Machine-learning estimates, not calculations

Sulfur hopping between interstitial positions in Cu2O (Pn-3m) (cuprite, doubly positive) was studied in surrogate HSE06 hybrid DFT, where its migration barrier equals 0.88 eV.